# Properties predicted by machine learning for known or invented materials (not simulated directly)

When the (100) surface of Mg$_2$SiO$_3$F$_2$ (I4/m) (from the bulk band edges) is calculated with ML-r²SCAN, the ionization energy is 8.07 eV.